Task: estimate the ML-r²SCAN+rVV10 result for Cd(0001) on ZrO2-ended BaZrO3(001) (cubic perovskite structure) (remark: this method failed a lab check).
Answer: separation work 0.7 J/m2

Task: estimate the ML-r²SCAN+rVV10 result for Ni (111) on rock salt-type KBr (001) (remark: this method failed a lab check).
Answer: separation work 0.5 J/m2

Task: estimate the ML-r²SCAN+rVV10 result for Pt (001) on orthorhombic perovskite-type YAlO3 (100) (remark: this method failed a lab check).
Answer: separation work 1.6 J/m2

Q: What does ML-r²SCAN+rVV10 give for Mg (0001) on rock salt-type CaO (001) (remark: this method failed a lab check)?
A: The separation work is 0.5 J/m2.

Q: What does ML-r²SCAN+rVV10 give for Ca (001) on cubic perovskite-type KTaO3 (110) (remark: this method failed a lab check)?
A: The separation work is 1.6 J/m2.

Q: What does ML-r²SCAN+rVV10 give for Ta (110) on bixbyite-type Y2O3 (110) (remark: this method failed a lab check)?
A: The separation work is 1.7 J/m2.

Q: What does ML-r²SCAN+rVV10 give for TiN (001) on MnP-type NiSi (210) (remark: this method failed a lab check)?
A: The separation work is 1.7 J/m2.

Q: What does ML-r²SCAN+rVV10 give for In (101) on β-YF3-type YF3 (111) (remark: this method failed a lab check)?
A: The separation work is 0.4 J/m2.

Q: What does ML-r²SCAN+rVV10 give for Au (111) on wurtzite-type AlN (10−10) (remark: this method failed a lab check)?
A: The separation work is 1.8 J/m2.

Task: estimate the ML-r²SCAN+rVV10 result for In (101) on molybdenum disilicide-type WSi2 (110) (remark: this method failed a lab check).
Answer: separation work 1.8 J/m2

Q: What does ML-r²SCAN+rVV10 give for Au (001) on rock salt-type LiF (001) (remark: this method failed a lab check)?
A: The separation work is 0.4 J/m2.

Q: What does ML-r²SCAN+rVV10 give for Y (0001) on Y-terminated aluminium diboride-type YB2 (0001) (remark: this method failed a lab check)?
A: The separation work is 2.3 J/m2.

Q: What does ML-r²SCAN+rVV10 give for Nb (110) on C (111) (diamond type) (remark: this method failed a lab check)?
A: The separation work is 2.9 J/m2.

Task: estimate the ML-r²SCAN+rVV10 result for Os(0001) on YAlO3(001) (orthorhombic perovskite structure) (remark: this method failed a lab check).
Answer: separation work 1.7 J/m2

Q: What does ML-r²SCAN+rVV10 give for TiN (001) on orthorhombic perovskite-type SrSnO3 (001) (remark: this method failed a lab check)?
A: The separation work is 2.0 J/m2.

Task: estimate the ML-r²SCAN+rVV10 result for La (001) on Si3N4 (10−10) (α-silicon nitride type) (remark: this method failed a lab check).
Answer: separation work 3.1 J/m2

Q: What does ML-r²SCAN+rVV10 give for Ti (0001) on CrB-type YSi (010) (remark: this method failed a lab check)?
A: The separation work is 2.7 J/m2.

Task: estimate the ML-r²SCAN+rVV10 result for RuAl (110) on B-terminated aluminium diboride-type TaB2 (0001) (remark: this method failed a lab check).
Answer: separation work 4.1 J/m2

Q: What does ML-r²SCAN+rVV10 give for Tl(0001) on Mo2C(111) (ζ-Fe2N structure) (remark: this method failed a lab check)?
A: The separation work is 1.9 J/m2.

Task: estimate the ML-r²SCAN+rVV10 result for Zn (0001) on scheelite-type HfGeO4 (001) (remark: this method failed a lab check).
Answer: separation work 0.5 J/m2

Task: estimate the ML-r²SCAN+rVV10 result for Bi (0001) on Si-terminated X1 oxyorthosilicate-type La2SiO5 (010) (remark: this method failed a lab check).
Answer: separation work 0.3 J/m2

Q: What does ML-r²SCAN+rVV10 give for Ir(001) on MgF2(101) (rutile structure) (remark: this method failed a lab check)?
A: The separation work is 0.7 J/m2.

Q: What does ML-r²SCAN+rVV10 give for Sn (100) on orthorhombic perovskite-type SrSnO3 (001) (remark: this method failed a lab check)?
A: The separation work is 1.1 J/m2.

Q: What does ML-r²SCAN+rVV10 give for Fe(110) on MoN(10−10) (δ-MoN structure) (remark: this method failed a lab check)?
A: The separation work is 3.5 J/m2.